These calculated values have been blurred a little, so none is exact.

At the approximate r2SCAN+rVV10 with HSE06 band edges level, the electron barrier from the lower sheet into the upper for the zirconium nitride chloride/molybdenum diselenide vdW heterojunction is about -0.20 eV.
The value we adopt for the approximate r2SCAN+rVV10 with HSE06 band edges electron barrier from the lower sheet into the upper of the germanium selenide/lead iodide vdW heterojunction is 1.33 eV.
Approximate r2SCAN+rVV10 with HSE06 band edges | the tin disulfide/cadmium iodide vdW heterojunction | electron barrier from the lower sheet into the upper | about -1.64 eV
What does approximate r2SCAN+rVV10 with HSE06 band edges give for the electron barrier from the lower sheet into the upper of the PtSSe/In2Se3-oct vdW heterojunction? about 1.2 eV.
Evaluating the electron barrier from the lower sheet into the upper for the HfSSe/tungsten disulfide vdW heterojunction with approximate r2SCAN+rVV10 with HSE06 band edges gives about -0.95 eV.
The approximate r2SCAN+rVV10 with HSE06 band edges number for the electron barrier from the lower sheet into the upper of the CaFI/molybdenum diselenide vdW heterojunction is 1.73 eV.
For the PbBi2Te4/PtSTe vdW heterojunction (remark: unreliable, as it has next to no gap), the electron barrier from the lower sheet into the upper expected from approximate r2SCAN+rVV10 with HSE06 band edges is -1.0 eV.
For GaGeTe on PtSeTe, the electron barrier from the lower sheet into the upper expected from approximate r2SCAN+rVV10 with HSE06 band edges is 0.04 eV.
The approximate r2SCAN+rVV10 with HSE06 band edges value of the electron barrier from the lower sheet into the upper for SiH on SnSe2 (remark: unreliable, as it has next to no gap) is about 2.0 eV.
